Estimated by a model fitted to DFT

formula, method, remark, work of separation [J/m²]
cubic SrZrO3 (110)/Ca2Nb2O7 (110) junction, surrogate r2SCAN+rVV10, -, 1.2
LiTl (111)/SrF2 (111) junction, surrogate r2SCAN+rVV10, this method failed a lab check: work of separation, 0.7
interface between Pb (001) and PtCoO2 (01−12) (delafossite type), surrogate r2SCAN+rVV10, "this method has passed no lab check, and failed one on pairs that react", 1.3
interface between Re (0001) and Zr-terminated SrZrO3 (101) (orthorhombic perovskite type), surrogate r2SCAN+rVV10, this method failed a lab check: a work of adhesion's change between two substrates, 1.5
Sc2S3 (001)/RbTmO2 (10-14) junction, surrogate r2SCAN+rVV10, -, 0.8
Pd4Se (110)/Pt (100) junction, surrogate r2SCAN+rVV10, -, 3.9
R-3m Ti8C5(01-12) on Pa-3 PtAs2(100), surrogate r2SCAN+rVV10, this method failed a lab check: work of separation, 2.6
Fd-3m YIr2(100) on Pm-3n Nb3Sn(100), surrogate r2SCAN+rVV10, -, 5.1
NbSi2 (0001)/Ta (110) junction, surrogate r2SCAN+rVV10, -, 5
interface between Zn (0001) and GaN (10−10) (wurtzite type), surrogate r2SCAN+rVV10, this method failed its lab check, 1.3
Pm-3n Nb3Au(111) on Pm-3m NiAl(111), surrogate r2SCAN+rVV10, -, 4.8
FeNi3 (100)/Nb (100) junction, surrogate r2SCAN+rVV10, -, 4.6